Machine-learning estimates, not calculations

With ML-estimated r2SCAN+rVV10, we obtain for the Ir3Si(001)/Hf(10-10) interface a work of separation of 5.88 J/m².
With ML-estimated r2SCAN+rVV10, we obtain for the Nb3Ge(100)/PrOBr(001) interface (remark: this method failed a lab check: work of separation) a work of separation of 0.58 J/m².
Calculations on the LaRh2(100)/ZrSiS(001) interface with ML-estimated r2SCAN+rVV10 yield a work of separation of 1.88 J/m².
Calculations on the TiTc(100)/YMg(110) interface with ML-estimated r2SCAN+rVV10 yield a work of separation of 3.57 J/m².